Machine-learning estimates, not calculations

Within surrogate HSE06, a defect pair of a substitutional Ga impurity at the B site and a substitutional Y impurity at the B site (GaB–YB) in BN (space group F$\bar{4}$3m) is found to have a binding energy (positive if they attract) (Fermi level at the valence band's top) of 0.29 eV. Within ML-predicted r2SCAN, Nb migration by the vacancy mechanism in YOF (space group R-3m) (rhombohedral, on Y's site, paired with a vacancy of Y, charge -1) is found to have a migration barrier of 3.46 eV. A defect pair of a substitutional P impurity at the Ge site and vanadium at an interstitial site in zincblende Si$_{0.5}$Ge$_{0.5}$ (space group F$\bar{4}$3m) (alloy with ordered site occupancy) was studied in surrogate HSE06, where its binding energy (positive if they attract) (P_Ge(+1) + vanadium_i(+1) → P_Ge–vanadium_i(+2)) equals -0.19 eV. A defect pair of a substitutional As impurity at the O site and a substitutional Nb impurity at the La site (AsO–NbLa) in A-La$_2$O$_3$ was studied in ML-estimated HSE06, where its binding energy (positive if they attract) (As_O(-1) + Nb_La(+1) → As_O–Nb_La(0)) equals 1.25 eV. Migration of the As interstitial in In$_2$O$_3$ (space group Ia$\bar{3}$) (bixbyite, singly negative) was studied in ML-predicted r2SCAN, where its migration barrier equals 1.41 eV. A defect pair of a substitutional Ge impurity at the Si site and the O vacancy (GeSi–VO) in sinoite (N$_2$OSi$_2$) was studied in estimated HSE06 (remark: shallow levels aren't counted), where its transition level above valence band (+2/0) equals 0.87 eV. Within estimated HSE06, a defect pair of a substitutional W impurity at the Ga site and a substitutional Zn impurity at the Ga site (WGa–ZnGa) in alpha-GaN is found to have a binding energy (positive if they attract) (W_Ga(+1) + Zn_Ga(-1) → W_Ga–Zn_Ga(0)) of 0.58 eV. Pt migration by the interstitial mechanism in CaF2 (space group Fm-3m) (fluorite-type, charge 0) was studied in ML-estimated HSE06, where its migration barrier equals 1.11 eV. Within estimated r2SCAN, Cr migration by the vacancy mechanism in SiC (space group P63mc) (4H, on C's site, paired with a vacancy of C, charge -2) is found to have a migration barrier of 4.12 eV. A defect pair of a substitutional F impurity at the As site and F at an interstitial site (F$_\text{As}$–F$_\text{i}$) in zincblende AsGa was studied in estimated HSE06, where its binding energy (positive if they attract) (Fermi level at the conduction band's bottom) equals 1.12 eV. A defect pair of a substitutional Nb impurity at the Y site and a substitutional Zr impurity at the Y site (NbY–ZrY) in C-type O$_3$Y$_2$ was studied in surrogate HSE06 (remark: shallow levels aren't counted), where its transition level above valence band (+2/+1) equals 3.88 eV. Within surrogate HSE06, a defect pair of a substitutional B impurity at the Hf site and a substitutional Ti impurity at the Hf site (BHf–TiHf) in ferroelectric orthorhombic HfO$_2$ (remark: shallow levels aren't counted) is found to have a transition level above valence band (+3/+2) of 0.38 eV. Within ML-estimated HSE06, interstitial F next to interstitial Fe in beta-Ga2O3 (space group C2/m) (remark: shallow levels aren't counted) is found to have a transition level below conduction band (+1/0) of 1.6 eV. Within ML-estimated HSE06, Ag on Si's site next to Y on Si's site in beta-Si3N4 (space group P63/m) is found to have a binding energy (positive if they attract) (Ag_Si(0) + Y_Si(+1) → Ag_Si–Y_Si(+1)) of 0.95 eV. Within ML-predicted HSE06, Lu on Be's site next to interstitial Be in wurtzite BeO (space group P63mc) is found to have a binding energy (positive if they attract) (Lu_Be(-1) + Be_i(-2) → Lu_Be–Be_i(-3)) of 2.3 eV. V$_\text{Mo}$-mediated P$_\text{Mo}$ diffusion in Mo (space group Im$\bar{3}$m) (bcc) was studied in ML-r2SCAN, where its migration barrier equals 1.47 eV.